# Predictions of a model fitted to DFT for real and hypothetical materials (not calculations)

Calculations on tetragonal Ag2 Cr1 S4 Si1 in I-42m with ML-HSE06 hybrid DFT yield an estimated band gap of 1.33 eV.

With ML-DD-r²SCANH with spin-orbit coupling, we obtain for rhombohedral Mo6 S2 Se6 Th1 in R-3 an estimated band gap of 1.12 eV.

With ML-HSE06 hybrid DFT, we obtain for CdC2 in I4122 an estimated band gap of 2.03 eV.

With ML-HSE06 hybrid DFT, we obtain for Al2CaTiO6 in R3 an estimated band gap of 5.12 eV.

With ML-HSE06 hybrid DFT, we obtain for triclinic C₁₂H₂₃BrO₆ in P1 an estimated band gap of 6.34 eV.

Calculations on monoclinic Cu2 O3 Sr2 in C2/m with ML-HSE06 hybrid DFT yield an estimated band gap of 3.43 eV.

With ML-HSE06 hybrid DFT, we obtain for rhombohedral Br8 Cu3 Zr1 in R-3m an estimated band gap of 0.00 eV.

With ML-HSE06 hybrid DFT, we obtain for monoclinic Au1 La1 Se3 Sr1 in P2₁/m an estimated band gap of 0.85 eV.

Calculations on CsAlWO4BrCl in Cmce with ML-HSE06 hybrid DFT yield an estimated band gap of 4.71 eV.

Calculations on cubic C1 Ho1 Ru3 in Pm-3m with ML-HSE06 hybrid DFT (remark: 4f levels left out) yield an estimated band gap of 0.00 eV.

Calculations on triclinic Zn₃V(H₂PS₃)₈·4H₂O in P1 with ML-HSE06 hybrid DFT yield an estimated band gap of 3.21 eV.

Calculations on triclinic F8 O2 Pu1 Tl1 in P-1 with ML-HSE06 hybrid DFT yield an estimated band gap of 3.02 eV.

With ML-DD-r²SCANH, we obtain for orthorhombic Mn3 S1 Se2 in Cmc2₁ an estimated band gap of 3.33 eV.

Calculations on Ba5TeS4 in I4/mmm with ML-HSE06 hybrid DFT yield an estimated band gap of 2.53 eV.

Calculations on triclinic Hf32 K27 Li5 in P1 with ML-HSE06 hybrid DFT yield an estimated band gap of 0.25 eV.

With ML-HSE06 hybrid DFT, we obtain for tetragonal Al3 B1 Be2 Se8 in P-4 an estimated band gap of 3.15 eV.